Surrogate-model predictions for materials that may not exist (not first-principles results)

[ML-r²SCAN+rVV10] amorphous Y0.59Hf0.17Si0.14La0.1O1.655 (remark: a learned potential made the glass): density = 5.73 g/cm³
[ML-r²SCAN+rVV10] amorphous Zn0.32Si0.28W0.21Ga0.19O1.795 (remark: a learned potential made the glass): density = 4.66 g/cm³
[ML-r²SCAN+rVV10] amorphous Si8Te71S21 (remark: a learned potential made the glass): density = 4.87 g/cm³
[ML-r²SCAN+rVV10] amorphous Hf0.71Si0.19W0.1O2.1 (remark: a learned potential made the glass): density = 7.49 g/cm³
[ML-r²SCAN+rVV10] amorphous NbLuOxNy (Nb:Lu = 72:28, O:N = 50:50) (remark: a learned potential made the glass): density = 6.38 g/cm³
[ML-r²SCAN+rVV10] amorphous Hf0.38Ta0.38Al0.24O2.07 (remark: a learned potential made the glass): density = 7.62 g/cm³
[ML-r²SCAN+rVV10] amorphous Ge45Se16Sn14Te25 (remark: a learned potential made the glass): density = 5.49 g/cm³
[ML-r²SCAN+rVV10] amorphous SiLaOxNy (Si:La = 67:33, O:N = 65:35) (remark: a learned potential made the glass): density = 4.21 g/cm³
[ML-r²SCAN+rVV10] amorphous Zr0.53Ba0.47O1.53 (remark: a learned potential made the glass): density = 5.29 g/cm³
[ML-r²SCAN+rVV10] amorphous Hf62Nb28Zr10 oxide (remark: a learned potential made the glass): density = 7.58 g/cm³
[ML-r²SCAN+rVV10] amorphous Nb79La13Si8 oxide (remark: a learned potential made the glass): density = 4.44 g/cm³
[ML-r²SCAN+rVV10] amorphous In50Zn33Al17 oxide (remark: a learned potential made the glass): density = 5.93 g/cm³
[ML-r²SCAN+rVV10] amorphous As19Ga7S74 (remark: a learned potential made the glass): density = 2.71 g/cm³
[ML-r²SCAN+rVV10] amorphous Ba53Te38Ti9 oxide (remark: a learned potential made the glass): density = 5.19 g/cm³
[ML-r²SCAN+rVV10] amorphous Hf58Co23Y19 oxide (remark: a learned potential made the glass): density = 8.05 g/cm³
[ML-r²SCAN+rVV10] amorphous W0.47Si0.45Zn0.08O2.39 (remark: a learned potential made the glass): density = 4.18 g/cm³
[ML-r²SCAN+rVV10] amorphous Sb61Ge9Te20Se10 (remark: a learned potential made the glass): density = 5.91 g/cm³
[ML-DFT-r2SCAN] amorphous Fe61P23Zn16 (remark: a learned potential made the glass): density = 6.98 g/cm³
[ML-r²SCAN+rVV10] amorphous Ta0.72Sr0.28O2.08 (remark: a learned potential made the glass): density = 6.98 g/cm³
[ML-r²SCAN+rVV10] amorphous Zr60Y40 oxynitride with 50% N (remark: a learned potential made the glass): density = 5.33 g/cm³
[ML-r²SCAN+rVV10] amorphous Sc63Ta37 oxide (remark: a learned potential made the glass): density = 5.87 g/cm³
[ML-r²SCAN+rVV10] amorphous Sn0.38Si0.3Zn0.17In0.15O1.755 (remark: a learned potential made the glass): density = 5.17 g/cm³
[ML-r²SCAN+rVV10] amorphous Al77Hf23 oxynitride with 46% N (remark: a learned potential made the glass): density = 5.11 g/cm³
[ML-r²SCAN+rVV10] amorphous Te0.31In0.3Ga0.22Al0.17O1.655 (remark: a learned potential made the glass): density = 5.51 g/cm³
[ML-DFT-r2SCAN] amorphous C8Fe81P11 (remark: a learned potential made the glass): density = 7.23 g/cm³
[ML-r²SCAN+rVV10] amorphous Li0.75B0.13Zn0.12O0.69 (remark: a learned potential made the glass): density = 2.84 g/cm³
[ML-r²SCAN+rVV10] amorphous Zn0.62Sn0.13Ga0.13Si0.12O1.315 (remark: a learned potential made the glass): density = 5.27 g/cm³
[ML-r²SCAN+rVV10] amorphous Al53O28Si19 oxide (remark: a learned potential made the glass): density = 2.96 g/cm³
[ML-r²SCAN+rVV10] amorphous Zn0.49Ga0.31W0.2O1.555 (remark: a learned potential made the glass): density = 5.73 g/cm³
[ML-r²SCAN+rVV10] amorphous Ti0.57Pb0.43O1.57 (remark: a learned potential made the glass): density = 6.21 g/cm³
[ML-r²SCAN+rVV10] amorphous Si0.64Zr0.22P0.14O2.07 (remark: a learned potential made the glass): density = 2.81 g/cm³
[ML-r²SCAN+rVV10] amorphous Sb42Se22Si36 (remark: a learned potential made the glass): density = 4.57 g/cm³